Learned estimates of DFT results for real and hypothetical materials (not simulated directly):

[ML-r2SCAN meta-GGA] LaRuZn2 in Cmcm, neutral ruthenium vacancy, under ruthenium-rich conditions: formation energy = 0.67 eV
[ML-r2SCAN meta-GGA] Y2Rh3In5 in Cmc21: resistivity at 300 K = 61 μΩ cm
[ML-r2SCAN meta-GGA] film of Zr3Au on diamond(111): interface energy = 2.51 J/m²
[ML-r²SCAN+rVV10] Ge14H13NO5 in P-1: mean electron effective mass = 1.14 electron masses
[ML-r2SCAN meta-GGA] zirconia–YNb interface (remark: a learned potential made the glass): unrelaxed work of separation = 4.11 J/m²
[ML-r²SCAN with HSE06 band edges] film of PdZn on InAlP2(001) (remark: this method failed a lab check): electron barrier = 1.16 eV
[ML-HSE06 hybrid DFT] Mn4GeS8 in F222: electronic permittivity = 7.74
[ML-r²SCAN+rVV10] monolayer HfSe2 on Y(0001): unrelaxed work of separation = 2.13 J/m²
[ML-HSE06 hybrid DFT] KIn2CuS4(1 3 0) surface in Cmc21, from the bulk band edges: ionization potential = 5.39 eV
[ML-r²SCAN+U+rVV10] Fe9Al15O32(1 0 1) surface in C2: surface energy = 1.73 J/m²
[ML-HSE06 hybrid DFT] MnPS3 in P21/c: estimated band gap = 3.27 eV
[ML-r2SCAN meta-GGA] Ag2PdPuF8 in P-1: shear modulus = 12.0 GPa
[ML-r²SCAN+rVV10] Pb77In6As17 metallic glass (at.%) (remark: a learned potential made the glass): density = 7.94 g/cm³
[ML-r²SCAN+U and HSE06] Pb3CoRuO6 in Cmcm: static dielectric constant = 31.9
[ML-r2SCAN meta-GGA] a-Si39As13Se48 (at.%) (remark: a learned potential made the glass): static dielectric constant = 7.7
[ML-r2SCAN meta-GGA] Ga2Si7 in Pm: estimated band gap = 0.05 eV
[ML-r2SCAN meta-GGA] Hf4ZnS2 in I4/mcm: estimated band gap = 0.00 eV
[ML-r2SCAN meta-GGA] CsLi3Y2Se5 in Cmcm: hole mass = 0.90 m_e
[ML-r²SCAN+rVV10 with HSE06 band edges] Fm-3m Cu(111) on P-3m1 Rb2PtC2(10-10) (remark: this method failed a lab check): electron barrier = 1.38 eV
[ML-r²SCAN with hybrid band edges] lanthanum oxide/germanium (remark: a learned potential made the glass; this method failed a lab check): electron barrier = 2.72 eV
[ML-r²SCAN+rVV10 with HSE06 band edges] titanium nitride (100) on an arsenic telluride (100) substrate (remark: this method failed a lab check): electron barrier = 0.08 eV
[ML-r²SCAN+rVV10] TlIn5I6 in C2/m: hole mass = 0.277 m_e
[ML-HSE06 hybrid DFT] Li2O2 in Pnnm, chlorine substituting for oxygen (remark: further charges may be stable): transition level above valence band (+1/0) = 1.24 eV
[ML-r2SCAN meta-GGA] a-Sc2O3–La2O3–Bi2O3 (67 mol% Sc2O3, 25 mol% La2O3, 8 mol% Bi2O3) (remark: a learned potential made the glass): static dielectric constant = 23.1
[ML-r²SCAN+rVV10] a-Nb2O5–La2O3–HfO2 (49.2 mol% Nb2O5, 20.3 mol% La2O3, 30.5 mol% HfO2) (remark: a learned potential made the glass): density = 5.75 g/cm³
[ML-HSE06 hybrid DFT] Sr2Ga2Te5 in Pbca: estimated band gap = 1.70 eV
[ML-r2SCAN meta-GGA] silica–largely disordered Zn3W interface (remark: a learned potential made the glass): unrelaxed work of separation = 0.68 J/m²
[ML-HSE06 hybrid DFT] Cu2InCeS4 in Pm: estimated band gap = 1.39 eV
[ML-r2SCAN meta-GGA] Mg2Ge3TiS8 in R-3m (remark: without LO-TO splitting): highest zone-center phonon frequency = 359 cm⁻¹
[ML-DFT (PBEsol)] ScPd4Zn5 in P4/mmm, (110) surface: surface energy = 1.45 J/m²
[ML-r2SCAN meta-GGA] NiInGe(2 1 0) surface in P4/mbm: surface energy = 0.87 J/m²
[ML-r2SCAN meta-GGA] K6Mg8Ti12Se6O29 in C2/m: estimated band gap = 1.42 eV